Compound	Symmetry	Method	Remark	Highest-frequency Γ mode without LO–TO splitting [1/cm]
LaMg₃P₃	No. 148	ML-r²SCAN+rVV10	without LO-TO splitting	363
CuZn₂InS₄	No. 121	ML-r²SCANh	without LO-TO splitting	332
Cs₃As₄OCl₆F₇	No. 1	ML-HSE	without LO-TO splitting	814
Ca3Ga3NbGe2O14	Cc	ML-HSE	without LO-TO splitting	870
KGeIO₆	No. 149	ML-HSE	without LO-TO splitting	738
Sr₂TeO₅	No. 15	ML-PBE0	without LO-TO splitting	770
SrAg₂SiSe₄	No. 23	ML-r²SCAN	without LO-TO splitting	411
V₇(BO₃)₈	No. 1	ML-r²SCAN+U	without LO-TO splitting	1426
C₅H₉N₂KO₆	No. 2	ML-r²SCAN+rVV10	without LO-TO splitting	3671
LaScSi₂O₇	No. 5	ML-r²SCAN	without LO-TO splitting	1022
Ba₃Mg₂Ni₂Sb₄	No. 164	ML-r²SCAN+rVV10	without LO-TO splitting	265
Na₃BeBiSi₂O₈	No. 18	ML-r²SCAN	without LO-TO splitting	1058
La₃Pr₂Bi₅W₁₀O₄₅	No. 15	ML-r²SCAN+U	without LO-TO splitting	955
MgMn₂(PO₄)₂	No. 2	ML-r²SCAN+U	without LO-TO splitting	1144
Sn₂La₄NiPtO₁₀	No. 5	ML-r²SCAN	without LO-TO splitting	655
CeS	No. 225	ML-r²SCAN	without LO-TO splitting	245
CdI2-type MnI₂	-	ML-r²SCAN+U+rVV10	without LO-TO splitting	178
NaZnAsO₄	No. 173	ML-r²SCANh	without LO-TO splitting	908
VNi₂	No. 227	ML-r²SCAN	without LO-TO splitting	350
Hf₇Th₃Sn₁₂O₄₄	No. 14	ML-r²SCAN	without LO-TO splitting	785
K₂ZnH₄	No. 62	ML-r²SCAN	without LO-TO splitting	1607
Ba₂Y₁₇	No. 148	ML-r²SCAN	without LO-TO splitting	152
RbFeBr₄	No. 52	ML-r²SCAN+U+rVV10	without LO-TO splitting	301
Bi₂Cu₄O₅	No. 5	ML-HSEsol	without LO-TO splitting	682